Calculated results with some random noise added

ferroelectric orthorhombic HfO2, substitutional Y on the Hf sublattice beside Sr at a Hf site; approximate HSE06; thermodynamic -1/-3 level above the valence band 1.24 eV
α-quartz SiO2 (P3221), interstitial F next to interstitial H; approximate HSE06; +1/0 ionization level above the VBM 0.47 eV